Machine-learning estimates for materials that may not exist (not simulated directly)

LiGaTe2 (I-42d); ML-r2SCAN; average phonon frequency 165 cm-1
Hg₂Rb₃H₉ (P6₃/mmc, No. 194); ML-r2SCAN shifted to the HSE06 gap; absorption coefficient at 589 nm from direct transitions 0.0 per μm
BOF (boron fluoride oxide) (Cc, No. 9); ML-r2SCAN+rVV10 and r2SCAN; vibrational frequency with the highest IR intensity 1207 cm-1
InF₃ (indium trifluoride) (R3̄c, No. 167); ML-r2SCAN; minimum lattice thermal conductivity κ_min 0.687 W/(m·K)
Al₃Ag₅La₂ (Ibam, No. 72); ML-r2SCAN; reflectivity at 650 nm 62.7 %
Hf2ZrCoTa2Al3 (Cm); ML-r2SCAN; N(E_F) including spin-orbit coupling 0.67 per eV per atom
PtCoMg₄Ca₂ (Pc, No. 7); ML-r2SCAN; bulk/shear modulus ratio 2.03
Pb₂Hf₃C₂ (C2/m, No. 12); ML-r2SCAN; ε_1 at 633 nm 1.1
MgAs8N14 (Cmcm); ML-r2SCAN + spin-orbit coupling; conduction band spin splitting parameter α_c 0.0000 eV Å
Zn₆CoNi₅ (Cmmm, No. 65); ML-r2SCAN; mean imaginary part of the interband dielectric function from 800 to 2500 nm 32.8
CaTi₄(PO₄)₆ (calcium titanium phosphate) (R3̄, No. 148), at 300 K; ML-r2SCAN; wavenumber below which vibrational modes carry 50% of the heat current 101 cm-1
Ni2(TeO3)F2 (P21/m); ML-r2SCAN+U+rVV10; paramagnetic Curie temperature θ_p -55 K